None of the values below was calculated or measured; each is a machine-learned estimate of what the named method would yield. Some random noise has been added.

For the association energy (energy released on pairing, with all species neutral) for interstitial vanadium in the first coordination shell of a single Ru atom replacing Si in SiGe (F-43m), the ML-predicted HSE06 value is 2.1 eV.
In the case of Cu(111) bonded to Ta3N5(011) (pseudobrookite structure) with 0.56 ML of Cl in between (remark: this method failed its lab check), the relaxed work of separation (impurity left on the energetically preferred surface) from ML-predicted r2SCAN+rVV10 is 0.5 J/m2.
The entry for a single Co interstitial added to a vacant site bordered by two Ga in substitutional positions in Si records the ML-predicted HSE06 interstitial binding energy (relative to the existing neutral cluster and a distant neutral interstitial, positive if bound) as about 2.5 eV.
Our ML-predicted HSE06 estimate of the overall cluster binding energy (all species neutral, positive when more stable than the fully separated parts) for the N2SeV cluster in Si is 7.34 eV.
This section concerns W(110) on S-ended 211 MAX-type Ti2SC(0001) with 1.4e15 Ti atoms per square centimetre between them (remark: this method has passed no lab check, and failed one on pairs that react), whose work of separation after relaxation in ML-predicted r2SCAN+rVV10 is about 4.23 J/m2.
We consider the first-neighbour pair formed by the Au_i defect and the Nb_i defect in Ge (Fd-3m), for which the ML-predicted HSE06 binding energy (drop in energy from two distant neutral defects to one neutral pair) is 1.1 eV.
In this work, the interfacial work of separation for NiAl(110) bonded to W5Si3-type Mo5Si3(101) with 7.7 atoms/nm² of Mn in between (remark: not checked against measurements) at the ML-predicted r2SCAN level is 3.0 J/m².
Going by ML-predicted HSE06, the defect-pair binding energy for a single Hf vacancy and a single Ru atom replacing Si side by side in hafnon, HfSiO4 (remark: all defects neutral) should be 3.7 eV.
Question: For the Au interstitial added to a vacancy with two Si on neighbouring lattice sites in germanium, what is the capture energy (drop in energy on adding one neutral interstitial to the neutral cluster) in ML-predicted HSE06? Answer: 5.8 eV.
Q: What is the ML-predicted HSE06 complex binding energy (sum of the two neutral formation energies minus that of the neutral pair) for the Co_Hf substitutional defect and interstitial Mo in adjacent positions in the HfSiO4 lattice? A: about 8.0 eV.
ML-predicted HSE06 | a monovacancy with three As substituted in its first shell in Si (Fd-3m) with N at an interstitial site attached (remark: all defects neutral) | interstitial-to-cluster binding energy | 1.3 eV
The ML-predicted r2SCAN value of the bulk-to-interface transfer energy (dopant energy at the best interface site minus that in the semiconductor) for an extra Mo atom between lattice sites at the boundary between Ge(001) and a film of V5Si3 (remark: an idealized interface) is -3.2 eV.
For substitutional H immediately neighbouring an interstitial Ti atom in Si (Fd-3m), the pair binding energy (neutral charge states, negative if unbound) expected from ML-predicted HSE06 is 3.2 eV.
If ML-predicted HSE06 is used for an interstitial Ta atom bound to a monovacancy with two As substituted in its first shell in silicon, the resulting incremental binding energy (separate cluster and interstitial minus the combined complex, all neutral) is about 2.51 eV.
For the first-neighbour pair formed by the Bi_Si substitutional defect and Cd at a site normally held by Si in SiGe, the binding energy (energy released when two neutral defects form a neutral pair) expected from ML-predicted HSE06 is 1.3 eV.
Property: neutral-pair binding energy (positive when the pair is more stable than its separate neutral parts); system: a defect pair in zinc-blende AlAs with substitutional Bi on the Al site next to S substituting for As; ML-predicted HSE06 value: 1.2 eV.
System: Nb at an interstitial site adjacent to the Hf interstitial in SiGe; functional: ML-predicted HSE06; neutral binding energy (referenced to the two isolated neutral defects, positive if pairing is favoured): 1.2 eV.
